Estimates for ideal, clean interfaces

Task: estimate the ML-estimated r2SCAN+rVV10 result for monoclinic MoO2(010) on a GaF3(0001) substrate (remark: this method failed a lab check: work of separation).
Answer: work of separation 1.58 J/m²

Q: What does ML-estimated r2SCAN+rVV10 give for CuAl2(110) on an AgLaOS(001) substrate (remark: this method failed a lab check: work of separation)?
A: The work of separation is 1.86 J/m².

Task: estimate the ML-estimated r2SCAN+rVV10 result for NiSi(011) on a Na2O(111) substrate (remark: this method failed a lab check: work of separation).
Answer: work of separation 1.49 J/m²

Q: What does ML-estimated r2SCAN+rVV10 give for P6/mmm HfB2(10-11) on P-3m1 Hf2N2S(0001) (remark: this method failed a lab check: work of separation)?
A: The work of separation is 2.04 J/m².

Task: estimate the ML-estimated r2SCAN+rVV10 result for Pnnm In4Se3(010) on Pm-3m ScF3(100).
Answer: work of separation 0.27 J/m²

Task: estimate the ML-estimated r2SCAN+rVV10 result for Cu6Sn5(001) on an YB12(110) substrate.
Answer: work of separation 2.33 J/m²

Task: estimate the ML-estimated r2SCAN+rVV10 result for TaAs(103) on a FePt(001) substrate.
Answer: work of separation 3.65 J/m²

Task: estimate the ML-estimated r2SCAN+rVV10 result for P-4m2 AlInP2(100) [zincblende (110)] on Fm-3m Li2Te(111).
Answer: work of separation 0.5 J/m²

Task: estimate the ML-estimated r2SCAN+rVV10 result for TiB2(10-11) on an InAs(110) substrate (remark: this method failed a lab check: work of separation).
Answer: work of separation 1.58 J/m²

Task: estimate the ML-estimated r2SCAN+rVV10 result for RuAl(111) on a Nb3Sn(111) substrate.
Answer: work of separation 5.9 J/m²

Task: estimate the ML-estimated r2SCAN+rVV10 result for TiC(100) on a LuIr2(110) substrate.
Answer: work of separation 3.14 J/m²

Task: estimate the ML-estimated r2SCAN+rVV10 result for Nb3Sn(110) on a BaF2(110) substrate (remark: this method failed a lab check: work of separation).
Answer: work of separation 1.23 J/m²